README: all listed values are machine-learned estimates of what the stated method would give and should not be cited as calculations or measurements. Some random noise has been added.

Q: What is the ML-predicted HSE06 trapping energy (energy released when the neutral cluster binds one more neutral interstitial) for the Zr_i defect trapped by a cluster of one In substituted next to a vacancy in silicon? A: 2.4 eV.
For the segregation energy (dopant energy at the best interface site minus that inside the semiconductor) of the C_Ge substitutional defect placed at the amorphous TiZrO4-on-Ge(001) interface (remark: an idealized interface; a learned potential made the glass), ML-predicted r2SCAN yields -1.3 eV.
The entry for the interface between Cu(111) and CaO(001) (rock salt structure) containing 13.8 atoms of H per square nanometre (remark: this method failed a lab check: a work of adhesion's change between two substrates) records the ML-predicted r2SCAN+rVV10 work of separation (relaxed, with the impurity staying on whichever surface gives the lower energy) as 0.7 J/m2.
Within ML-predicted HSE06, the defect-pair binding energy for the nearest-neighbour pair of S substituting for O and one P atom in place of a host O atom in rock-salt MgO (remark: all defects neutral) comes to 0.1 eV.
In the case of the Sc adatom and Mg on the W sublattice in adjacent positions in the monolayer WS2 lattice, the pair binding energy (neutral charge states, negative if unbound) from ML-predicted HSE06 is 4.3 eV.
With the ML-predicted HSE06 functional, the defect-pair binding energy for a pair of adjacent defects in SiGe comprising the Au interstitial and Hf on the Ge sublattice (remark: all defects neutral) works out to about 2.48 eV.
Using ML-predicted HSE06, we find that the pairing energy (isolated neutral defects minus neutral pair, positive if bound) for a defect pair in SiGe with a single Pd atom replacing Ge next to substitutional Co on the Si site is about 0.2 eV.
With the ML-predicted HSE06 functional, the neutral-pair binding energy for the Fe_i defect as a nearest neighbour of a single N atom replacing Sb in zinc-blende GaSb works out to 2.2 eV.
We consider V(110) in contact with orthorhombic perovskite-type LaInO3(100) across an interface containing Cl at an areal density of 9.6 nm^-2 (remark: this method failed a lab check: a work of adhesion's change between two substrates), for which the ML-predicted r2SCAN+rVV10 film-substrate work of separation (including relaxation, with the impurity remaining on the surface where it is more stable) is 0.9 J/m².
When Co on the Al sublattice paired with Re occupying one Al site at nearest-neighbour distance in AlN (remark: all defects neutral) is treated with ML-predicted HSE06, the defect-defect binding energy is about 1.40 eV.
